Predictions of a model fitted to DFT

With ML-r²SCAN+rVV10 with HSE06 band edges, we obtain for the CuZn(110)/Bi₂O₃(010) interface an electron barrier of 1.26 eV.
Calculations on Co₄NiPdS₈ (F4̄3m, No. 216) with ML-r2SCAN yield a bulk modulus of 123 GPa.
Calculations on YRh in contact with AlN(0001̄) with ML-r²SCAN with HSE06 band edges (remark: this method failed a lab check) yield an electron barrier of 2.66 eV.
Calculations on the (010) face of AlRu₂LaC (Cmcm, No. 63) with an ML model of the study of adsorption in HSE06 (starting from r²SCAN's structures) yield an adsorption energy of HCOO by HSE06 of -3.12 eV.
With an ML model of a learned potential, we obtain for As-S-Se-Ga glass (35 at.% S, 17 at.% Se and 10 at.% Ga, balance As) a density of 3.71 g/cm³.
With ML-r2SCAN, we obtain for the (100) surface of CoNi (P4/mmm) a work function of 4.50 eV.
Calculations on a hexagonal Co(0001)/rhombohedral MgCN₂(011̄2) Schottky contact with ML-r²SCAN+rVV10 with HSE06 band edges (remark: this method failed a lab check) yield an electron barrier of 2.34 eV.
With ML-r²SCAN+rVV10, we obtain for ZnAgBSe₃ (P6₃/m, No. 176) a hole mass of 0.97 m_e.
Calculations on amorphous ZrO₂ with a Cd₃Ti metal gate with ML-r2SCAN (remark: a learned potential made the glass; this method failed a lab check) yield an effective work function of 3.76 eV.
Calculations on ThSiIn (P6̄2m, No. 189) with ML-r2SCAN yield a bulk modulus of 87 GPa.
With ML-r2SCAN, we obtain for Zn₃MgO₄ (Pmc2₁, No. 26) an electronic permittivity of 3.81.
With ML-HSE06, we obtain for hydrogen at an interstitial site in double perovskite WMgCa₂O₆ (remark: further charges may be stable) a transition level above valence band (+1/0) of 4.02 eV.
Calculations on INdNi₄Ge₂ (P3, No. 143) with ML-r2SCAN yield a shear modulus of 27.6 GPa.
With ML-r2SCAN, we obtain for Al₄₈TiHf₂Y₆ (P2/m, No. 10) a formation energy of -0.26 eV/atom.
With ML-r2SCAN, we obtain for GaCu₃ (Pm3̄m, No. 221) a mean linear thermal expansion at 300 K of 17.0 ppm/K.
With ML-r2SCAN, we obtain for TiSb (P213) a shear modulus of 58 GPa.